Estimates, from a fitted model

Each compound, then its ML-estimated bandgap [electron-volts]
ZnS0.6O0.4, 2.97
Ca2ScIrO6, 0.71
ordered CaGeSb0.5As1.5, 0.92
K2TiCu2Se4, 1.73
Mg0.22Bi1.78O3, 3.10
Gd4Ti(SO)4, 1.11
BaO8SV2 (Pnma), 1.89
ordered Na2Se0.5S0.5, 2.29
Cs4SnSe4, 2.45
PbTa1.95Nb0.05V2O11, 2.23
CsCd(BiO2)3, 2.69
CsPb2Cl4.29Br0.71, 4.25
Ba0.8Sr0.2H6Cl2O3, 6.76
BrO3, 3.77
Cs2BaTe2, 3.52
KYTe2, 2.44
MgSb3I3S3Cl2, 1.95
In4AsP3, 1.14
Al1.927Ga0.05Fe0.028Si0.995O5 (Pnma), 6.79
Cs2Sn0.95Sr0.05IBr5, 2.20
La1.9Ce0.1Ti3ZnO10, 3.27
Dy2Fe3Br15, 1.95
SiBi4O8, 3.15
Li2CdPtS4, 1.73
SrPr3Zn9AgAs10, 0.53
Cs0.7K0.3O1.87, 1.93
CsZn2B3Te7, 2.03
Cu0.04WPd0.96O4, 1.78
Li0.2Zn0.8Ge0.5Ga1.5N3, 3.03
Fe2.7Hg0.3Se4, 0.52
Ta3Cl8, 1.24
LiAg3VSe4 (P-43m), 1.38